Y₃AlS₆ (space group Pnnm) by ML-r2SCAN and r2SCAN+rVV10 → optical reflectivity at photon energies below E_g 0.196
Cu3LiSe2 (space group I4132) by ML-r2SCAN meta-GGA → optical reflectivity at photon energies below E_g 0.286